None of the values below was calculated or measured; each is a machine-learned estimate of what the named method would yield. Some random noise has been added.

What does estimated r2SCAN+rVV10 give for the relaxed adhesion energy (work per area to split the interface, minimized over which surface keeps the impurity) of the Ni(001)-on-TiO2-ended cubic perovskite-type BaTiO3(001) interface carrying 2.5e14 atoms/cm² of B (remark: this method failed a lab check: a work of adhesion's change between two substrates)? 2.3 J/m2.
Estimated relaxed adhesion energy (work per area to split the interface, minimized over which surface keeps the impurity) for a layer of Sb(0001) on a substrate of Hf-ended HfB2(0001) (aluminium diboride structure) with H at 1.29 monolayer coverage sandwiched between them (remark: this method has passed no lab check, and failed one on pairs that react) (estimated r2SCAN+rVV10): 1.1 J/m2.
The entry for an extra H atom between lattice sites at the interface that Si(001) forms with Pt2Sn3 (remark: an idealized interface) records the estimated r2SCAN segregation energy as -0.8 eV.
Entry for the Zn(0001)/CrB-type TaB(111) interface after the addition of B at a dose of 1.2e15 cm^-2 (remark: not checked against measurements): estimated r2SCAN interfacial work of separation = about 1.6 J/m².
[estimated r2SCAN+rVV10] The separation energy per unit area (after relaxation, impurity kept on the side that minimizes the energy) for Sn(100)/MoO2(010) (tugarinovite structure) with B at 14.0 atoms per nm² between film and substrate (remark: this method has passed no lab check, and failed one on pairs that react) is 1.3 J/m².
